# Neural-network predictions for real and hypothetical materials

orthorhombic TiPt2Dy (Pnma, #62) was studied in ML-r²SCAN, where its transverse speed of sound equals 1.83 km s⁻¹.
Within ML-r²SCAN+rVV10, Sm3AlZn3SeS8 (Cc) is found to have a transverse speed of sound of 2.48 km s⁻¹.
Within ML-r²SCAN, La3Y6Co17Ge10 (Fm-3m) is found to have a transverse speed of sound of 2.86 km s⁻¹.
Within ML-r²SCAN, monoclinic ZrPtSr2O6 (C2/m, #12) is found to have a transverse speed of sound of 3.06 km s⁻¹.
trigonal GdO (P-3m1, #164) was studied in ML-r²SCAN+rVV10, where its transverse speed of sound equals 2.47 km s⁻¹.
cubic AlZr3 (Pm-3n, #223) was studied in ML-r²SCAN, where its transverse speed of sound equals 3.07 km s⁻¹.
Within ML-r²SCAN, monoclinic Ir6AgNi3Mn2 (C2/m, #12) is found to have a transverse speed of sound of 2.69 km s⁻¹.
Within ML-r²SCAN, tetragonal InZn3PuCa (P42_12, #90) is found to have a transverse speed of sound of 2.09 km s⁻¹.
triclinic C28H28CdN14 (P-1, #2) was studied in ML-r²SCAN+rVV10, where its transverse speed of sound equals 1.77 km s⁻¹.
Within ML-r²SCAN, CaEu6Y (Immm) is found to have a transverse speed of sound of 1.37 km s⁻¹.
Within ML-r²SCAN, tetragonal Rh7Sr2B8 (P4_2/m, #84) is found to have a transverse speed of sound of 3.39 km s⁻¹.
monoclinic Rh3SiB (P2_1/m, #11) was studied in ML-r²SCAN, where its transverse speed of sound equals 2.58 km s⁻¹.